Surrogate-model predictions

At the estimated DFT-r2SCAN level, diffusion of Ni-site Be via Ni vacancies in orthorhombic nickel monosilicide shows a migration barrier of 2.12 eV. At the ML-predicted DFT-HSE06 level, Mo migration by the interstitial mechanism in BeO (space group P63mc) (wurtzite, charge +3) shows a migration barrier of 2.38 eV. According to ML-predicted DFT-r2SCAN, C_i diffusion in bixbyite diindium trioxide (4+ charge state) has a migration barrier of 1.77 eV. At the estimated DFT-HSE06 level, diffusion of C-site Cd via C vacancies in 3C-carborundum (2+ charge state) shows a migration barrier of 5.47 eV. According to surrogate DFT-HSE06, Fe migration by the vacancy mechanism in Si (space group Fd-3m) (diamond-cubic, on Si's site, paired with a vacancy of Si, charge +1) has a migration barrier of 1.44 eV. At the surrogate DFT-r2SCAN level, Ge_i diffusion in zinc-blende indium monophosphide (4+ charge state) shows a migration barrier of 1.93 eV. According to estimated DFT-r2SCAN, diffusion of Ga-site W via Ga vacancies in β-gallium sesquioxide (2- charge state) has a migration barrier of 2.79 eV. At the ML-DFT-r2SCAN level, Nb_i diffusion in bixbyite scandium sesquioxide (5+ charge state) shows a migration barrier of 2.42 eV. According to ML-DFT-HSE06, I_i diffusion in α-quartz silicon(IV) oxide (1+ charge state) has a migration barrier of 0.52 eV. At the surrogate DFT-HSE06 level, Ru_i diffusion in monoclinic hafnium(IV) oxide (2+ charge state) shows a migration barrier of 3.86 eV. At the ML-predicted DFT-r2SCAN level, As migration by the interstitial mechanism in SnO (space group P4/nmm) (tetragonal, charge -1) shows a migration barrier of 0.95 eV. At the surrogate DFT-HSE06 level, Ge migration by the interstitial mechanism in Al2O3 (space group C2/m) (θ-phase, charge -2) shows a migration barrier of 0.67 eV. At the ML-predicted DFT-r2SCAN level, Cd migration by the interstitial mechanism in HfSiO4 (space group I41/amd) (zircon-type, charge 0) shows a migration barrier of 0.24 eV. At the surrogate DFT-r2SCAN level, Co_i diffusion in α-quartz germanium(IV) oxide (1+ charge state) shows a migration barrier of 0.3 eV. At the ML-DFT-HSE06 level, Fe_i diffusion in rhombohedral lithium metatantalate (neutral charge state) shows a migration barrier of 0.78 eV. According to estimated DFT-r2SCAN, Cd_i diffusion in bixbyite yttrium sesquioxide (2+ charge state) has a migration barrier of 1.03 eV. At the surrogate DFT-r2SCAN level, Ga_i diffusion in zircon-type ZrSiO4 (1+ charge state) shows a migration barrier of 0.18 eV. According to ML-estimated DFT-r2SCAN, diffusion of N-site S via N vacancies in orthorhombic disilicon dinitride oxide (neutral charge state) has a migration barrier of 4.77 eV. According to estimated DFT-HSE06, Mo_i diffusion in wurtzite zinc monoxide (3+ charge state) has a migration barrier of 1.29 eV. According to ML-estimated DFT-r2SCAN, Sn migration by the interstitial mechanism in LaAlO3 (space group R-3c) (rhombohedral, charge +4) has a migration barrier of 2.16 eV. At the estimated DFT-r2SCAN level, Ta_i diffusion in zinc-blende boron monoarsenide (1+ charge state) shows a migration barrier of 2.52 eV. According to ML-estimated DFT-HSE06, Na migration by the interstitial mechanism in ZrO2 (space group P42/nmc) (tetragonal, charge +1) has a migration barrier of 1.94 eV. At the ML-DFT-r2SCAN level, diffusion of Ge-site Fe via Ge vacancies in diamond-cubic germanium (1+ charge state) shows a migration barrier of 0.91 eV. At the ML-predicted DFT-r2SCAN level, I_i diffusion in zinc-blende ZnSe (1- charge state) shows a migration barrier of 0.9 eV. At the ML-estimated DFT-r2SCAN level, Co_i diffusion in zinc-blende aluminium arsenide (1+ charge state) shows a migration barrier of 0.58 eV. At the ML-estimated DFT-r2SCAN level, B_i diffusion in cuprite red copper oxide (3+ charge state) shows a migration barrier of 0.9 eV. According to ML-predicted DFT-r2SCAN, diffusion of W-site Sr via W vacancies in bcc wolfram has a migration barrier of 2.18 eV. According to ML-estimated DFT-r2SCAN, Nb_i diffusion in diamond-cubic carbon (3+ charge state) has a migration barrier of 2.21 eV. According to estimated DFT-HSE06, Se migration by the vacancy mechanism in ZnS (space group F-43m) (zinc-blende, on S's site, paired with a vacancy of S, charge 0) has a migration barrier of 2.76 eV. According to ML-DFT-HSE06, Ta_i diffusion in zinc-blende gallium monophosphide (4+ charge state) has a migration barrier of 2.22 eV. At the ML-predicted DFT-r2SCAN level, Bi migration by the interstitial mechanism in WS2 (space group P63/mmc) (bulk 2H, charge +3) shows a migration barrier of 1.54 eV. At the ML-DFT-HSE06 level, Cr_i diffusion in zinc-blende gallium monoarsenide (neutral charge state) shows a migration barrier of 0.59 eV.